Estimates for ideal, clean interfaces

{"formula": "CaSe(100) covered by ScAl₃(110)", "xc": "estimated r²SCAN+rVV10", "remark": "this method failed a lab check: work of separation", "separation work [J/m²]": 0.62}
{"formula": "ZrSe₃(001) covered by CuGaS₂(110)", "xc": "estimated r²SCAN+rVV10", "separation work [J/m²]": 0.38}
{"formula": "Re(0001) on NbSi2(11−21) (C40 structure)", "xc": "estimated r²SCAN+rVV10", "remark": "this method has passed no lab check, and failed one on pairs that react", "ideal work of separation (W_sep) [J/m²]": 4.77}
{"formula": "FeNi₃(111) covered by Ni₃Se₂(101̄1)", "xc": "estimated r²SCAN+rVV10", "separation work [J/m²]": 2.45}